Estimates for ideal, clean interfaces

ML-predicted r²SCAN+rVV10 predicts that the SrPd₂(110)/Sc₃InN(110) interface has a separation work of 2.6 J/m2.
ML-predicted r²SCAN+rVV10 gives the ScPd₃(100)/AuZn(111) interface a separation work of 2.98 J/m2.
ML-predicted r²SCAN+rVV10 predicts that the Ta₂Si(112)/Ag(001) interface (remark: this method has passed no lab check, and failed one on pairs that react) has an ideal work of separation (W_sep) of 2.64 J/m2.
ML-predicted r²SCAN+rVV10 gives the AlSb(100)/Ba₂ZnN₂(101) interface a separation work of 0.72 J/m2.
ML-predicted r²SCAN+rVV10 predicts that Fm-3m Ni(111) on P6/mmm LaZn5(0001) has a separation work of 3.45 J/m2.
ML-predicted r²SCAN+rVV10 predicts that the tetragonal YSi₂(001)/Ta₂C(0001) interface has a separation work of 4.36 J/m2.
ML-predicted r²SCAN+rVV10 gives P63/mmc RhTe(10-10) on P4/nmm BaHCl(101) (remark: this method failed a lab check: work of separation) a separation work of 0.23 J/m2.
ML-predicted r²SCAN+rVV10 gives the NiS(112̄0)/cubic CuI(100) interface (remark: this method failed a lab check: work of separation) a separation work of 0.53 J/m2.